Estimated by a model fitted to DFT

Se on O's site next to interstitial O in monoclinic HfO2 (P21/c) was studied in estimated HSE, where its binding energy of the complex for EF at midgap (positive means attraction) equals 0.94 eV.
Within surrogate HSE, the manganese–palladium complex (Mn_i–Pd_Si) in Si is found to have a binding energy of the complex for EF at the VBM (positive means attraction) of 0.52 eV.
Within ML-estimated HSE, the tellurium–arsenic complex (Te_Ge–As_Ge) in Ge is found to have a binding energy of the complex for As_Ge⁺ + Te_Ge²⁺ -> (As_Ge-Te_Ge)³⁺ (positive means attraction) of -0.86 eV.
The potassium–nitrogen complex (K_i–N_As) in GaAs was studied in ML-HSE, where its binding energy of the complex for neutral defects (positive means attraction) equals -0.03 eV.